Estimates for ideal, clean interfaces

According to surrogate r2SCAN+rVV10, Mo<sub>3</sub>Te<sub>4</sub>(11-20) grown on Hf(0001) has a separation work of 2.22 J m-2. According to surrogate r2SCAN+rVV10, Au(111) grown on KN<sub>3</sub>(001) (remark: this method failed a lab check: work of separation) has a separation work of 0.37 J m-2. According to surrogate r2SCAN+rVV10, Ti(0001) in contact with TaSi<sub>2</sub>(11−21) (C40 structure) (remark: this method has passed no lab check, and failed one on pairs that react) has an ideal work of separation (W<sub>sep</sub>) of 4.58 J m-2. According to surrogate r2SCAN+rVV10, Pm-3m FeRh(111) on R-3m Y2C(0001) has a separation work of 3.16 J m-2. At the surrogate r2SCAN+rVV10 level, Pm-3m KNiF3(100) on Pnnm FeP2(101) shows a separation work of 0.9 J m-2. According to surrogate r2SCAN+rVV10, Pm-3m YAg(110) on P63/mcm Ti5Si3(10-10) has a separation work of 2.91 J m-2. According to surrogate r2SCAN+rVV10, Ti<sub>6</sub>O(0001) grown on Sc<sub>2</sub>C(10-10) has a separation work of 2.72 J m-2. According to surrogate r2SCAN+rVV10, P63/mmc Tl(10-11) on I4/mmm Ba2ZnN2(110) (remark: this method failed a lab check: work of separation) has a separation work of 0.72 J m-2. At the surrogate r2SCAN+rVV10 level, BaNbO<sub>3</sub>(100) grown on FePt(100) shows a separation work of 2.79 J m-2. According to surrogate r2SCAN+rVV10, Ce(001) on TiB(210) (FeB structure) (remark: this method has passed no lab check, and failed one on pairs that react) has an ideal work of separation (W<sub>sep</sub>) of 3 J m-2. According to surrogate r2SCAN+rVV10, TiO(201) grown on InAs(110) (remark: this method failed a lab check: work of separation) has a separation work of 1.61 J m-2. According to surrogate r2SCAN+rVV10, P-6m2 MoC(10-10) on F-43m ScNiBi(110) (remark: this method failed a lab check: work of separation) has a separation work of 2.92 J m-2.